Predictions of a model fitted to DFT (not first-principles results).

[ML-r2SCAN+rVV10] Sc4C2Br5 [C2/m]: plasma frequency = 1.69 eV
[ML-r²SCAN] Ti2MnMo45 [Pmm2]: plasma frequency = 5.39 eV
[ML-r²SCAN] Ni4GaZn3 [Pmma]: plasma frequency = 5.42 eV
[ML-r²SCAN] Sc2Ag2Al [Cmmm]: plasma frequency = 4.11 eV